Within ML-hybrid DFT (HSE06), Ac7ErFe14H45 (P6/mmm) (remark: 4f levels left out) is found to have an estimated band gap Eg of 0.00 eV.
Within ML-r2SCAN+rVV10, amorphous B29Si27Zn25Sn19 oxide (remark: a learned potential made the glass) is found to have a ΔEf of -2.28 eV per atom.